Neural-network predictions for real and hypothetical materials

Formula, Method, Remark, E_c − E_F at the interface [eV]
In(001)/single-layer Bi2Te3, ML-r2SCAN+rVV10 with HSE06 band edges, this method failed a lab check, -0.75